A fitted model's guesses for real and hypothetical materials

Task: estimate the ML-HSE06 result for the AgPS (100) surface (No. 62) (from the bulk band edges).
Answer: ionisation energy 4.91 eV

Task: estimate the ML-r2SCAN+rVV10 result for the Ba3SnO (100) surface (No. 62) (from the bulk band edges).
Answer: ionisation energy 1.73 eV

Task: estimate the ML-r2SCAN+U result for the ordered Al0.5Ga0.5VO4 (10-2) surface (No. 2) (from the bulk band edges).
Answer: ionisation energy 8.18 eV

Q: What does ML-HSE06 give for the CaInTlS4 (001) surface (No. 63) (from the bulk band edges)?
A: The ionisation energy is 6.08 eV.

Q: What does ML-r²SCAN give for the (010) surface of Ag2ZnSiTeS3 (Cm) (from the bulk band edges)?
A: The ionisation energy is 5.61 eV.

Task: estimate the ML-HSE06 result for the ordered Sb2Se1.5Te1.5 (001) surface (No. 11) (from the bulk band edges).
Answer: ionisation energy 5.14 eV

Q: What does ML-r2SCAN+U give for the CuTcO4 (311) surface (No. 227) (from the bulk band edges)?
A: The ionisation energy is 6.37 eV.

Task: estimate the ML-HSE06 result for the C21H13CdClO4 (100) surface (No. 2) (from the bulk band edges).
Answer: ionisation energy 6.48 eV

Q: What does ML-r2SCAN+rVV10 give for the (10-10) surface of Tl6CoSe4 (P63mc) (from the bulk band edges)?
A: The ionisation energy is 4.14 eV.

Q: What does ML-HSE06 give for the ordered RaSrSi0.5Ge0.5O4 (231) surface (No. 87) (from the bulk band edges)?
A: The ionisation energy is 5.46 eV.

Q: What does ML-r²SCAN give for the (111) surface of Zn(NO3)2 (Pa-3) (from the bulk band edges)?
A: The ionisation energy is 8.68 eV.

Task: estimate the ML-r2SCAN+rVV10 result for the (010) surface of CaHgSiS4 (Ama2) (from the bulk band edges).
Answer: ionisation energy 6.49 eV